Neural-network predictions for real and hypothetical materials (not first-principles results)

When amorphous La35Hf34Zr31 oxynitride with 27% N is calculated with ML-r²SCAN with HSE06's shift (remark: a learned potential made the glass; this method failed a lab check), the estimated Tauc gap energy ET is 3.53 eV.